formula, space group, method, remark, result
P63/mmc AuSn(10-10) on Ima2 Ba2In2O5(100), -, ML-r2SCAN+rVV10, this method failed a lab check, ideal work of separation (W_sep) 1.96 J/m2
Ge2Se3, P-3m1, ML-DFT-PBEsol, -, resistivity ρ at 300 K 56 μΩ·cm
ZrO2 with a GaMo overlayer, -, ML-DFT-r2SCAN, a learned potential made the glass, W_sep (unrelaxed) 1.04 J/m2
SiO2 with a Cu3Pt overlayer, -, ML-DFT-r2SCAN, a learned potential made the glass, W_sep (unrelaxed) 0.54 J/m2